Estimated by a model fitted to DFT

Rh(100) [Fm3̄m]/Ti₃Ge(110) [I4̄] interface / estimated r2SCAN+rVV10 / work of separation 5.04 J m⁻²
YSi(010) [Cmcm]/LiPd(101̄0) [P6̄m2] interface / estimated r2SCAN+rVV10 / work of separation 3.09 J m⁻²
CdSe(101̄0) [P6₃mc]/GeS(100) [Pnma] interface / estimated r2SCAN+rVV10 / work of separation 0.39 J m⁻²
In(101) on an Y-ended YB₂(112̄1) substrate / estimated r2SCAN+rVV10 (remark: this method has passed no lab check, and failed one on pairs that react) / work of separation 1.82 J m⁻²
PtGe₂(101) [Pnnm]/MnBi(101̄0) [P6₃/mmc] interface / estimated r2SCAN+rVV10 / work of separation 1.47 J m⁻²
Hf₂Te(100) [C2/m]/Cu(110) [Fm3̄m] interface / estimated r2SCAN+rVV10 / work of separation 2.28 J m⁻²
P63/mmc MnSb(10-10) on Fm-3m ThSe(100) / estimated r2SCAN+rVV10 / work of separation 1.4 J m⁻²
Cu₃Au(100) [Pm3̄m]/Sr₃Ti₂O₇(001) [I4/mmm] interface / estimated r2SCAN+rVV10 (remark: this method failed a lab check: work of separation) / work of separation 1.1 J m⁻²
P213 PtAl(110) on Pbcn AlTaO4(010) / estimated r2SCAN+rVV10 (remark: this method failed a lab check: work of separation) / work of separation 1.87 J m⁻²
ScB₂(101̄1) [P6/mmm]/NdScO₃(100) [Pnma] interface / estimated r2SCAN+rVV10 (remark: this method failed a lab check: work of separation) / work of separation 1.88 J m⁻²
Ni₃Sn₄(100) [C2/m]/RbHoSe₂(101̄1) [R3̄m] interface / estimated r2SCAN+rVV10 (remark: this method failed a lab check: work of separation) / work of separation 0.95 J m⁻²
CsBr(110) [Pm3̄m]/Sr₂SnS₄(010) [Ama2] interface / estimated r2SCAN+rVV10 / work of separation 0.5 J m⁻²